Machine-learning estimates, not calculations

Im-3m Mo(111) on P21/m ZrTe3(10-1) was studied in ML-predicted r²SCAN+rVV10, where its work of separation equals 2.6 J/m².
Within ML-predicted r²SCAN+rVV10, cubic GaAs(111)B/trigonal La₂O₂Se(0001) is found to have a work of separation of 1 J/m².
hexagonal BaAg₅(112̄1)/A15 Nb₃Au(100) was studied in ML-predicted r²SCAN+rVV10, where its work of separation equals 2.5 J/m².
C2/m Ni3Sn4(001) on P-6m2 WN(10-12) was studied in ML-predicted r²SCAN+rVV10, where its work of separation equals 3.6 J/m².
Within ML-predicted r²SCAN+rVV10, hexagonal Ru(101̄0)/TiSi2-type RuAl₂(101) (remark: this method failed a lab check: work of separation) is found to have a work of separation of 4.5 J/m².
δ-Ni₂Si(001)/β-W(110) was studied in ML-predicted r²SCAN+rVV10, where its work of separation equals 5.7 J/m².
cubic AuZn(111)/L12 HfIr₃(100) was studied in ML-predicted r²SCAN+rVV10, where its work of separation equals 3.9 J/m².
Within ML-predicted r²SCAN+rVV10, monoclinic SrBi₂O₄(100)/tetragonal Ba₂CaWO₆(110) is found to have a work of separation of 0.5 J/m².
orthorhombic Cu₃Ge(001)/rhombohedral Bi₂GeTe₄(0001) was studied in ML-predicted r²SCAN+rVV10 (remark: this method failed a lab check: work of separation), where its work of separation equals 0.8 J/m².
orthorhombic Ni₂Ge(001)/rhombohedral Sb₂Te₃(0001) was studied in ML-predicted r²SCAN+rVV10 (remark: this method failed a lab check: work of separation), where its work of separation equals 1.5 J/m².
Within ML-predicted r²SCAN+rVV10, cubic NbN(100)/cubic Co₂MnGa(110) is found to have a work of separation of 2.8 J/m².
Within ML-predicted r²SCAN+rVV10, P63/mmc Ru(10-11) on P6/mmm TaB2(10-11) is found to have a work of separation of 4.6 J/m².
P63mc ZnO(0001)B on P63/mmc Na3P(0001) was studied in ML-predicted r²SCAN+rVV10, where its work of separation equals 2 J/m².
cubic HfW₂(100)/tetragonal V₈N(110) was studied in ML-predicted r²SCAN+rVV10, where its work of separation equals 4.9 J/m².
Within ML-predicted r²SCAN+rVV10, a Sr(111) coating on TaN-terminated Ta₂N(112̄1) (remark: this method has passed no lab check, and failed one on pairs that react) is found to have a work of separation of 1.8 J/m².
Within ML-predicted r²SCAN+rVV10, a Rh(001) coating on Ti₂N(101) (remark: this method has passed no lab check, and failed one on pairs that react) is found to have a work of separation of 4.6 J/m².
Fm-3m CeO2(111) on P-3m1 Tm2O2S(0001) was studied in ML-predicted r²SCAN+rVV10, where its work of separation equals 2.1 J/m².
Pnma PdSi(011) on Pnma SrZnO2(001) was studied in ML-predicted r²SCAN+rVV10 (remark: this method failed a lab check: work of separation), where its work of separation equals 1.8 J/m².
hexagonal Nb₄AlC₃(0001)/tetragonal Mo₃B₂(110) was studied in ML-predicted r²SCAN+rVV10, where its work of separation equals 5.5 J/m².
Pm-3m TbMg(110) on Pm-3m LaZn(110) was studied in ML-predicted r²SCAN+rVV10, where its work of separation equals 2 J/m².
Within ML-predicted r²SCAN+rVV10, CsCl-type NdCd(110)/tetragonal CrO₂(110) is found to have a work of separation of 3.4 J/m².
Within ML-predicted r²SCAN+rVV10, hexagonal Na₃As(0001)/rhombohedral Bi₂Se₃(0001) is found to have a work of separation of 0.5 J/m².
Within ML-predicted r²SCAN+rVV10, cubic LaZn(110)/cubic Fe₄N(100) is found to have a work of separation of 2.8 J/m².
cubic BaNbO₃(111)/cubic PrB₆(111) was studied in ML-predicted r²SCAN+rVV10, where its work of separation equals 2.8 J/m².